These notes report only estimates from a machine-learned model of what the named methods would give, not calculations or measurements. Some random noise has been added.

The pair binding energy obtained with ML-HSE06 for a defect pair in bulk hexagonal BN with Cr at an interstitial site next to interstitial Co (remark: all defects neutral) is 2.29 eV.
If you need the defect-pair binding energy (all species neutral, positive for attraction) for Y substituting for Si as a nearest neighbour of Bi at a site normally held by Si in SiGe, ordered as zinc blende (the real alloy is random), ML-HSE06 gives about 1.5 eV.
The ML-HSE06 number for the pairwise binding energy of an extra Pt atom between lattice sites paired with one As atom in place of a host Ge atom at nearest-neighbour distance in Ge (remark: all defects neutral) is 0.5 eV.
Based on ML-r2SCAN, the segregation energy (final minus initial energy as the dopant leaves the semiconductor interior for the best interface site) for the C_Ge substitutional defect at the buried interface of Hf5Ge3-covered Ge(111) (remark: an idealized interface) is estimated at -2.3 eV.
For one Mo atom in place of a host Ge atom immediately neighbouring one W atom in an interstitial position in Ge, we find the ML-HSE06 pairing energy (isolated neutral defects minus neutral pair, positive if bound) to be 2.05 eV.
In this work, the neutral-pair binding energy (positive when the pair is more stable than its separate neutral parts) for Ta at an interstitial site as a nearest neighbour of the Au_i defect in silicon at the ML-HSE06 level is 1.2 eV.
For interstitial Pd at an interface site in the ZrGe2/Ge(110) stack (remark: an idealized interface), we find the ML-r2SCAN segregation energy (final minus initial energy as the dopant leaves the semiconductor interior for the best interface site) to be -1.8 eV.
For interstitial S at the Cr3Ga (relaxed from COD 1524415)/Si(001) interface (remark: an idealized interface), the interfacial segregation energy (energy at the preferred interface site, taking the semiconductor interior as zero) at the ML-r2SCAN level of theory is -3.09 eV.
This section concerns an interface holding 11.8 N atoms per square nanometre between Al3Sc(111) and AlF3(01-12) (rhombohedral trifluoride structure) (remark: not checked against measurements), whose relaxed film-substrate work of separation in ML-r2SCAN is 0.7 J/m2.
Applied to a defect pair in LaAlO3 with the Pd_La substitutional defect next to the Se_O substitutional defect, ML-HSE06 gives the neutral binding energy (referenced to the two isolated neutral defects, positive if pairing is favoured) as 2.5 eV.
If you need the energy of segregation (dopant at the optimal interface site minus dopant in the semiconductor) for the VGe2/SiGe(001) interface with Se on a host lattice site (remark: an idealized interface), ML-r2SCAN gives about -2.05 eV.
In this work, the pair binding energy (neutral charge states, negative if unbound) for a single Ru interstitial and an extra Pt atom between lattice sites in adjacent positions in the AlN lattice at the ML-HSE06 level is 2.3 eV.
The predicted interfacial work of separation (both surfaces relaxed, impurity retained by the one that binds it more strongly) for the interface between Ag(111) and Ti-ended Ti2AlC(0001) (211 MAX structure) containing 0.33 ML of O (remark: this method has passed no lab check, and failed one on pairs that react), using ML-r2SCAN+rVV10, is 1.7 J/m2.
For one Zr atom in an interstitial position at an interface site in the PtGe2/Si(001) stack (remark: an idealized interface), the best-site segregation energy (interface minus semiconductor interior) at the ML-r2SCAN level of theory is about -2.5 eV.
ML-r2SCAN+rVV10 relaxed interfacial work of separation for a layer of Ru(0001) on a substrate of C-ended ζ-Fe2N-type W2C(110) with an amount of F equivalent to 1/3 ML sandwiched between them (remark: this method has passed no lab check, and failed one on pairs that react): 1.3 J/m2.
For one Cu atom in an interstitial position at the interface of Pd on SiGe(001) (remark: an idealized interface), we find the ML-r2SCAN dopant segregation energy (positive if the dopant prefers the semiconductor interior to every interface site) to be about -1.64 eV.
We report the ML-r2SCAN segregation energy (energy change on moving the dopant from inside the semiconductor to its most stable interface site) for Se substituting for Si at the Ba/Si(001) interface (remark: an idealized interface) as -2.3 eV.
